Estimates, from a fitted model

For each compound: ML-estimated band gap [electron-volts]; ML-estimated room-temperature thermal conductivity [W/(m K)]; ML-estimated formation energy [eV per atom]
H8C2SeS2Br2O4 3.9, 1.06, -0.60
Sc2FeSe4 1.3, 2.55, -1.45
Cs3Nb9(SeO8)4 3.4, 1.49, -2.31
Rb2HfBr0.06I5.94 (P4/mnc, No. 128) 2.5, 0.454, -1.40
Zr0.9Sc0.1IrSb 1.7, 5.8, -1.03
Mn0.01TePb0.99 0.32, 2.07, -0.36
TaBi0.2Sb0.8O4 3.3, 1.43, -2.37
NaAlAs2S6 2.5, 1.17, -0.64
Ge0.6TePb0.4 0.47, 0.76, -0.27
NaSb3Se5 1.2, 0.73, -0.42
AgCrTe2 0.04, 0.64, -0.32
Zn2MoSO7 4.4, 1.83, -1.77
RbNiAsO4 3.7, 2.83, -1.69
KSm2Sb3S8 1.7, 0.72, -1.15
RbAgSnSe3 1.6, 0.384, -0.66
Na0.99Ti0.94Si0.06O2 (R-3m, No. 166) 1.3, 3.73, -2.80